Pt$_{3}$Sn(111)/tantalum disilicide (11$\bar{2}$1) interface by ML-r2SCAN+rVV10 (remark: this method failed a lab check) -> work of separation 3.6 J m-2
titanium nitride (001)/baddeleyite-structured hafnium oxide (001) interface by ML-r2SCAN+rVV10 (remark: this method failed a lab check) -> work of separation 1.4 J m-2
silver(001)/barium fluoride (111) interface by ML-r2SCAN+rVV10 (remark: this method failed a lab check) -> work of separation 0.4 J m-2
TiAl(101) on MoN(0001) (δ-MoN structure) by ML-r2SCAN+rVV10 (remark: this method failed a lab check) -> work of separation 4.8 J m-2
RuAl(110) on Pd-ended PdCoO2(0001) (delafossite structure) by ML-r2SCAN+rVV10 (remark: this method failed a lab check) -> work of separation 4.9 J m-2
Pd(111) on IrSi(010) (MnP structure) by ML-r2SCAN+rVV10 (remark: this method failed a lab check) -> work of separation 4.1 J m-2
W(110) on V-ended VB2(0001) (aluminium diboride structure) by ML-r2SCAN+rVV10 (remark: this method failed a lab check) -> work of separation 6.2 J m-2
sodium(110)/magnesium aluminate (001) interface by ML-r2SCAN+rVV10 (remark: this method failed a lab check) -> work of separation 0.4 J m-2
tungsten(110)/tantalum monoboride (111) interface by ML-r2SCAN+rVV10 (remark: this method failed a lab check) -> work of separation 5.5 J m-2
indium(101)/tin monoxide (001) interface by ML-r2SCAN+rVV10 (remark: this method failed a lab check) -> work of separation 0.4 J m-2
Re(0001) on YOF(0001) (rhombohedral oxyfluoride structure) by ML-r2SCAN+rVV10 (remark: this method failed a lab check) -> work of separation 0.6 J m-2
cadmium(0001)/hafnium monosilicide (210) interface by ML-r2SCAN+rVV10 (remark: this method failed a lab check) -> work of separation 1.5 J m-2
CuZn(110) on B-ended TaB2(0001) (aluminium diboride structure) by ML-r2SCAN+rVV10 (remark: this method failed a lab check) -> work of separation 2.8 J m-2
niobium(110)/O-terminated PtCoO$_{2}$(01$\bar{1}$1) interface by ML-r2SCAN+rVV10 (remark: this method failed a lab check) -> work of separation 4.2 J m-2
TiAl(101) on RhSi(001) (FeSi structure) by ML-r2SCAN+rVV10 (remark: this method failed a lab check) -> work of separation 3.4 J m-2
aluminum(111)/quartz-structured silica(0001) interface by ML-r2SCAN+rVV10 (remark: this method failed a lab check) -> work of separation 0.2 J m-2
copper(111)/Ti-terminated Ti$_{2}$AlN(0001) interface by ML-r2SCAN+rVV10 (remark: this method failed a lab check) -> work of separation 4.4 J m-2
vanadium(110)/yttrium phosphate (100) interface by ML-r2SCAN+rVV10 (remark: this method failed a lab check) -> work of separation 1.3 J m-2
lithium(110)/lanthanum indate (100) interface by ML-r2SCAN+rVV10 (remark: this method failed a lab check) -> work of separation 2.1 J m-2
CuPd(110) on PtSi(011) (MnP structure) by ML-r2SCAN+rVV10 (remark: this method failed a lab check) -> work of separation 3.2 J m-2
strontium(111)/dinickel silicide (210) interface by ML-r2SCAN+rVV10 (remark: this method failed a lab check) -> work of separation 2.3 J m-2
cadmium(0001)/barium oxide (001) interface by ML-r2SCAN+rVV10 (remark: this method failed a lab check) -> work of separation 0.6 J m-2
Pb(111) on LiF(001) (rock salt structure) by ML-r2SCAN+rVV10 (remark: this method failed a lab check) -> work of separation 0.3 J m-2
Cu$_{3}$Au(111)/titanium nitride (110) interface by ML-r2SCAN+rVV10 (remark: this method failed a lab check) -> work of separation 2.6 J m-2
gallium(010)/TiO2-terminated barium titanate (001) interface by ML-r2SCAN+rVV10 (remark: this method failed a lab check) -> work of separation 1.0 J m-2
Tl(0001) on TiSi2(010) (C49 structure) by ML-r2SCAN+rVV10 (remark: this method failed a lab check) -> work of separation 1.2 J m-2
beryllium(0001)/Sc-terminated scandium diboride (0001) interface by ML-r2SCAN+rVV10 (remark: this method failed a lab check) -> work of separation 3.5 J m-2
cobalt aluminide (110)/BaO-terminated barium zirconate (001) interface by ML-r2SCAN+rVV10 (remark: this method failed a lab check) -> work of separation 0.8 J m-2
CuZn(110)/Ca-terminated calcium zirconate (010) interface by ML-r2SCAN+rVV10 (remark: this method failed a lab check) -> work of separation 1.0 J m-2
lead(001)/Ti-terminated calcium titanate (010) interface by ML-r2SCAN+rVV10 (remark: this method failed a lab check) -> work of separation 0.5 J m-2
titanium(0001)/Ti-terminated pentatitanium trisilicide (0001) interface by ML-r2SCAN+rVV10 (remark: this method failed a lab check) -> work of separation 3.8 J m-2
CuPd(110) on LaScO3(001) (orthorhombic perovskite structure) by ML-r2SCAN+rVV10 (remark: this method failed a lab check) -> work of separation 1.4 J m-2